Estimated by a model fitted to DFT

compound, theory, remark, work of separation [J/m²]
Sc3InN(100) grown on TbTe(100), estimated r²SCAN+rVV10, -, 1.78
P4/ncc Sr3SiO5(100) on Cmcm InPO4(010), estimated r²SCAN+rVV10, -, 1.11
GdSb(100) grown on BaNb7O9(001), estimated r²SCAN+rVV10, -, 1.76
MgAg(110) grown on MgF2(110), estimated r²SCAN+rVV10, this method failed a lab check: work of separation, 0.64